According to ML-r2SCAN+rVV10, a hafnium silicate(102) slab (P2_1, no. 4) has a surface energy σ of 1.52 J/m2.
According to ML-r2SCAN+rVV10 with HSE06 band edges, a sulfur antisite on the selenium site in V2Ge6Se3S18 (P3m1, no. 156) (in the growth that favours it most) (remark: further charges may be stable) has an E_form (EF at midgap) of -0.10 eV.